Machine-learning estimates, not calculations

Formula & Theory & Remark & Work of separation W$_{sep}$ [J m-2] \\
\hline
rock-salt HoS(100) deposited on rhombohedral Ba$_3$As$_2$O$_8$(01$\bar{1}$2) & ML-estimated r2SCAN+rVV10 & this method failed a lab check: work of separation & 0.98 \\
orthorhombic KO(110) deposited on orthorhombic LaInO$_3$(100) & ML-estimated r2SCAN+rVV10 & - & 0.88 \\